Estimates for ideal, clean interfaces

Crystal	Theory	Remark	Result
Rh(001) on BN(0001) (layered boron nitride structure)	ML-predicted r²SCAN+rVV10	this method failed its lab check	reversible work per unit area to separate the interface into two free surfaces 0.69 J/m2
cubic VRh3(111) on orthorhombic Cu3Al(100)	ML-predicted r²SCAN+rVV10	-	work per unit area to separate the interface into two free surfaces 4.46 J/m2